Surrogate-model predictions

crystal	method	remark	result
Sr (111)/ZrO2 (100) (polar orthorhombic hafnia structure) stack	surrogate r2SCAN+rVV10	this method failed a lab check: a work of adhesion's change between two substrates	interfacial cleavage energy 1.5 J/m²
Co2MnGa (111) (Fm-3m)/CuBS2 (110) (I-42d) interface	surrogate r2SCAN+rVV10	this method failed a lab check: work of separation	work of separation (WoS) 2.1 J/m²
Cmcm HfSi2(010) on Fddd BaAu2P4(001)	surrogate r2SCAN+rVV10	this method failed a lab check: work of separation	work of separation (WoS) 2.6 J/m²
Nb (111) (Im-3m)/CaMg2Sb2 (0001) (P-3m1) interface	surrogate r2SCAN+rVV10	this method failed a lab check: work of separation	work of separation (WoS) 2.5 J/m²
C2/m TaAs2(20-1) on Cmcm KCuO2(010)	surrogate r2SCAN+rVV10	this method failed a lab check: work of separation	work of separation (WoS) 0.3 J/m²
Fm-3m Co(100) on I-42d SiO2(100)	surrogate r2SCAN+rVV10	this method failed a lab check: work of separation	work of separation (WoS) 1.9 J/m²
NbGe2 (10-11) (P6_222)/InBi (001) (P4/nmm) interface	surrogate r2SCAN+rVV10	-	work of separation (WoS) 1.2 J/m²
Pm-3m Sr3BiN(100) on R-3m CdCN2(01-12)	surrogate r2SCAN+rVV10	-	work of separation (WoS) 1 J/m²
Co2FeAl (111) (Fm-3m)/FeF2 (110) (P4_2/mnm) interface	surrogate r2SCAN+rVV10	this method failed a lab check: work of separation	work of separation (WoS) 1.1 J/m²
LaMg2 (111) (Fd-3m)/MgAg (100) (Pm-3m) interface	surrogate r2SCAN+rVV10	-	work of separation (WoS) 2.1 J/m²
Ti3B4 (001) (Immm)/LaVO4 (001) (P2_1/c) interface	surrogate r2SCAN+rVV10	this method failed a lab check: work of separation	work of separation (WoS) 2.1 J/m²
CaS (100) (Fm-3m)/ThCl4 (001) (I4_1/amd) interface	surrogate r2SCAN+rVV10	-	work of separation (WoS) 0.4 J/m²
Ba3In2O6 (001) (I4/mmm)/CuInTe2 (001) (I-42d) interface	surrogate r2SCAN+rVV10	-	work of separation (WoS) 0.8 J/m²
AlN (10-10) (P6_3mc)/GeTe (100) (Fm-3m) interface	surrogate r2SCAN+rVV10	-	work of separation (WoS) 1.1 J/m²
Pm-3m FeNi3(100) on Fm-3m Pt(111)	surrogate r2SCAN+rVV10	-	work of separation (WoS) 5.3 J/m²
Ag (111) (Fm-3m)/InN (10-10) (P6_3mc) interface	surrogate r2SCAN+rVV10	this method failed a lab check: work of separation	work of separation (WoS) 1.5 J/m²
Pnma CaTiO3(100) on Cmcm CaPtO3(110)	surrogate r2SCAN+rVV10	-	work of separation (WoS) 3.4 J/m²
InS (100) (Pnnm)/ThO2 (110) (Fm-3m) interface	surrogate r2SCAN+rVV10	-	work of separation (WoS) 0.6 J/m²
CdSe (10-10) (P6_3mc)/PtS (101) (P4_2/mmc) interface	surrogate r2SCAN+rVV10	-	work of separation (WoS) 1.2 J/m²
Pm-3m MgAu(110) on F-43m ZnSe(110)	surrogate r2SCAN+rVV10	this method failed a lab check: work of separation	work of separation (WoS) 0.8 J/m²
ThP (100) (Fm-3m)/YB4 (100) (P4/mbm) interface	surrogate r2SCAN+rVV10	-	work of separation (WoS) 1.8 J/m²
R-3c LaAlO3(11-20) on Ibam Ba2ZnBi2(011)	surrogate r2SCAN+rVV10	-	work of separation (WoS) 1.1 J/m²
BaZrO3 (100) (Pm-3m)/ZrO2 (111) (Fm-3m) interface	surrogate r2SCAN+rVV10	-	work of separation (WoS) 1.7 J/m²
Pbcn Mo2C(101) on P-3m1 MgCl2(0001)	surrogate r2SCAN+rVV10	this method failed a lab check: work of separation	work of separation (WoS) 0.5 J/m²